# Surrogate-model predictions for materials that may not exist

With ML-r²SCAN, we obtain for the sodium mercury iron fluoride NaHg2FeF8 [C2] a CBM effective mass of 0.68 m₀.
Calculations on the rubidium sodium bismuth antimonide Rb4Na2BiSb [P-6m2] with ML-r2SCAN+rVV10 yield a CBM effective mass of 0.129 m₀.
With ML-r²SCAN, we obtain for Sr6Ge2NF [P6_3/m] a CBM effective mass of 0.167 m₀.
Calculations on C5H5Cl2CuNO [P2_1/c] with ML-r2SCAN+rVV10 yield a CBM effective mass of 21.0 m₀.